Compound & Space group & System & Functional & Remark & (−1/0) defect level above the top of the valence band [eV] \\
\hline
CsPbSn & I-42m & Cs vacancy & ML-DFT-HSE06 & further charges may be stable & 0.04 \\
Al$_3$O$_3$N & #166 & N$_\text{O}$ center & ML-DFT-HSE06 & further charges may be stable & 1.47 \\
Sr4AlNbO8 & P21/c & Hf on Nb's site & ML-r2SCAN with HSE06 band edges & further charges may be stable & 1.13 \\
CdMn$_4$Hf$_8$Ca$_3$Se$_{18}$S$_6$ & #43 & V$_\text{Se}$ center & ML-DFT-HSE06 & further charges may be stable & 1.97 \\